Estimates for ideal, clean interfaces

compound  functional  remark  work of separation [J/m²]
P-4m2 InGaAs2(100) [zincblende (110)] covered by Pm-3m CsPbCl3(100)  estimated r2SCAN+rVV10  -  0.51
In(101)/rock salt-type LiCl(110) stack  estimated r2SCAN+rVV10  this method failed a lab check: a work of adhesion's change between two substrates  0.31
Im-3m V(110) on Pm-3m TiTc(111)  estimated r2SCAN+rVV10  -  5.53
I-42d CuGaS2(110) covered by I4/mcm Ni2B(101)  estimated r2SCAN+rVV10  this method failed a lab check: work of separation  1.88
Pm-3m MgAu(111) on I4/mmm MoSi2(110)  estimated r2SCAN+rVV10  -  2.52
Pm-3m KMgH3(110) covered by Fm-3m CaF2(110)  estimated r2SCAN+rVV10  -  0.71
Cmc21 Gd3GaO6(110) covered by I4/mmm Bi2O2Te(112)  estimated r2SCAN+rVV10  -  1.05
Pca21 ZrO2(210) covered by P63/mmc Pt2B(0001)  estimated r2SCAN+rVV10  this method failed a lab check: work of separation  1.42
F-43m ZnSe(100) covered by Fm-3m TiC(100)  estimated r2SCAN+rVV10  this method failed a lab check: work of separation  0.75
P4/nmm LaSF(101) covered by P6/mmm TiB2(10-12)  estimated r2SCAN+rVV10  this method failed a lab check: work of separation  1.55
Fd-3m SrPd2(100) on P4/nmm BiOCl(001)  estimated r2SCAN+rVV10  this method failed a lab check: work of separation  0.81
P4/nmm CaHCl(001) covered by Pm-3m NdCd(100)  estimated r2SCAN+rVV10  this method failed a lab check: work of separation  0.87
Pm-3m ScPd3(111) covered by Pm-3n V3Sb(110)  estimated r2SCAN+rVV10  -  3.89
P4/nmm SrTiN2(001) covered by P-31m PbSb2O6(10-12)  estimated r2SCAN+rVV10  -  1.48
R-3m RbYS2(0001) covered by P63/mmc Nb2AlC(0001)  estimated r2SCAN+rVV10  this method failed a lab check: work of separation  0.37
Pm-3m NdCd(111) covered by R-3m B13C2(0001)  estimated r2SCAN+rVV10  -  4.09